Estimates, from a fitted model

# ML-estimated shear modulus μ [GPa]
IrCuTi 83
SnCoNd2O6 69
Hf0.99Zr0.01C0.967 193
CoCu3 54
Ge3W5 [I4/mcm, no. 140] 107
PrTaMo 35.0
Mn2.43Fe0.47Ca0.048Sr0.072Al1.98Si3O12 97
HfPGe 94
Mn0.609Cu0.261Fe0.0967Ga0.3333 57
S3Si0.92Ge0.08 8.9
Zr3Si0.6Ge0.4C2 119
TaNbBi2O8 54
CoIn2O4 [Fd-3m, no. 227] 60
Ti0.74P0.26 73
CoCaHo2O5 70
W0.9Pd0.1 135
ZnAsF7 19.1
AlLaSe4 22.4
Mg2TeNF5 23.6
Fe3C2 [P4/mbm, no. 127] 99
Mn0.969Zn0.051O2 88
TbMnGa5 56
Se0.9Ti0.1FeSb 72
NiZr2C 74